crystal & functional & remark & formation energy [eV atom⁻¹] \\
\hline
amorphous Y34Si27Al23Ti16 oxynitride with 25% N & ML-DFT (r2SCAN) & a learned potential made the glass & -2.81 \\
melt-quenched amorphous Ga–Si–Te–Se (9 at.% Ga, 31 at.% Si, 20 at.% Te and 40 at.% Se) & ML-r2SCAN+D3 & a learned potential made the glass & -0.27 \\
melt-quenched amorphous GaScON (30.7 at.% Ga, 10.2 at.% Sc, 54.3 at.% O and 4.7 at.% N) & ML-DFT (r2SCAN) & a learned potential made the glass & -2.42 \\
melt-quenched amorphous GeMgAlON (34.3 at.% Ge, 1.9 at.% Mg, 1.5 at.% Al, 41.8 at.% O and 20.6 at.% N) & ML-DFT (r2SCAN) & a learned potential made the glass & -1.60 \\
melt-quenched amorphous Ga–Ge–Sb–S (9 at.% Ga, 13 at.% Ge, 26 at.% Sb and 52 at.% S) & ML-r2SCAN+D3 & a learned potential made the glass & -0.28 \\
melt-quenched amorphous YSiON (21.6 at.% Y, 17 at.% Si, 51.6 at.% O and 9.8 at.% N) & ML-DFT (r2SCAN) & a learned potential made the glass & -3.11 \\
melt-quenched amorphous Ge–Sb–Te–Se (32 at.% Ge, 11 at.% Sb, 18 at.% Te and 39 at.% Se) & ML-r2SCAN+D3 & a learned potential made the glass & -0.09 \\
amorphous Si41Ge14Te31Se14 & ML-r2SCAN+D3 & a learned potential made the glass & -0.03 \\
melt-quenched amorphous As–Te–Se–S (24 at.% As, 14 at.% Te, 18 at.% Se and 44 at.% S) & ML-r2SCAN+D3 & a learned potential made the glass & 0.01 \\
melt-quenched amorphous Mg–Sb–Te–Se (17 at.% Mg, 46 at.% Sb, 17 at.% Te and 20 at.% Se) & ML-r2SCAN+D3 & a learned potential made the glass & -0.36 \\
melt-quenched amorphous silicon aluminum tantalum oxide (Al/(Si+Al+Ta) = 0.39, Ta/(Si+Al+Ta) = 0.14) & ML-DFT (r2SCAN) & a learned potential made the glass & -2.97 \\
amorphous Ti44Y30Si26 oxide & ML-DFT (r2SCAN) & a learned potential made the glass & -3.23 \\
melt-quenched amorphous AlSiON (28.7 at.% Al, 10.1 at.% Si, 56.9 at.% O and 4.3 at.% N) & ML-DFT (r2SCAN) & a learned potential made the glass & -2.91 \\
amorphous Al83Y17 oxide & ML-DFT (r2SCAN) & a learned potential made the glass & -3.24 \\
melt-quenched amorphous magnesium scandium oxide (Sc/(Mg+Sc) = 0.41) & ML-DFT (r2SCAN) & a learned potential made the glass & -3.10 \\
melt-quenched amorphous SiAlScON (20.9 at.% Si, 13.9 at.% Al, 1.8 at.% Sc, 58.9 at.% O and 4.4 at.% N) & ML-DFT (r2SCAN) & a learned potential made the glass & -2.86 \\
melt-quenched amorphous magnesium aluminum silicon scandium oxide (Al/(Mg+Al+Si+Sc) = 0.19, Si/(Mg+Al+Si+Sc) = 0.1, Sc/(Mg+Al+Si+Sc) = 0.06) & ML-DFT (r2SCAN) & a learned potential made the glass & -2.96 \\
melt-quenched amorphous AlGaON (22.2 at.% Al, 22.2 at.% Ga, 33.3 at.% O and 22.2 at.% N) & ML-DFT (r2SCAN) & a learned potential made the glass & -1.98 \\
amorphous Al59Sc41 oxide & ML-DFT (r2SCAN) & a learned potential made the glass & -3.33 \\
melt-quenched amorphous In–Ge–Se (59 at.% In, 5 at.% Ge and 36 at.% Se) & ML-r2SCAN+D3 & a learned potential made the glass & -0.48 \\
melt-quenched amorphous silicon aluminum lanthanum magnesium oxide (Al/(Si+Al+La+Mg) = 0.26, La/(Si+Al+La+Mg) = 0.23, Mg/(Si+Al+La+Mg) = 0.22) & ML-DFT (r2SCAN) & a learned potential made the glass & -3.20 \\
melt-quenched amorphous SiMgTiON (24.4 at.% Si, 11.6 at.% Mg, 4 at.% Ti, 43.2 at.% O and 16.8 at.% N) & ML-DFT (r2SCAN) & a learned potential made the glass & -2.37 \\
melt-quenched amorphous silicon aluminum titanium oxide (Al/(Si+Al+Ti) = 0.15, Ti/(Si+Al+Ti) = 0.11) & ML-DFT (r2SCAN) & a learned potential made the glass & -2.95 \\
melt-quenched amorphous SiYON (29.3 at.% Si, 9.3 at.% Y, 39.3 at.% O and 22.1 at.% N) & ML-DFT (r2SCAN) & a learned potential made the glass & -2.38 \\